Q: What does ML-r2SCAN give for orthorhombic cesium copper germanide CsCuGe in #64?
A: The E_g (r2SCAN, no SOC) is 0.7 eV.